Neural-network predictions for known or invented materials.

Cu2NiAl (space group F-43m); ML-DFT-r2SCAN; abs. cross section per particle volume (small sphere in water, 400–700 nm): 26.0 μm²/μm³
AuCuLa (space group Cmcm); ML-DFT-r2SCAN; lowest plasmon frequency: 11.5 eV
hexagonal Ti(0001)/orthorhombic WTe2(001) interface, fit 2; ML-r2SCAN+rVV10; contact potential difference Φ(Ti) − Φ(WTe2): 0.05 eV
AgHg4NaTe8Tl2 (space group I-42m); ML-DFT-PBEsol; net spin moment: 0.000 μ_B/atom
Nb12IrAu3 (space group Pmmm); ML-DFT-r2SCAN; interband contribution to ε2 at 1.5 eV: 45.5
CoK4Mo4O15 (space group P-1); ML-r2SCAN+U; splitting between the lowest CB and the next like-spin CB: 0.02 eV
BaCaCu2O4 (space group P4/mmm); ML-r2SCAN shifted to the HSE06 gap; birefringence at 589 nm: 1.46
Sc6ReSe12 (space group R-3); ML-r2SCANh; site magnetic moment (max.): 0.96 μ_B
Au(111)/C-terminated W2C(110) interface; ML-r2SCAN+rVV10 (remark: this method failed a lab check); contact angle: 37 °
AsBaIn2Ir2 (space group P4/mmm); ML-DFT-r2SCAN; ⟨ε2^inter⟩ (800–2500 nm): 18.5
ZrW3 (space group P4/mmm); ML-DFT-r2SCAN; interband contribution to ε2 at 0.75 eV: 37.1
Pd2Zr2BiSb (space group Amm2); ML-r2SCAN+rVV10; elastic modulus c66: 58.7 GPa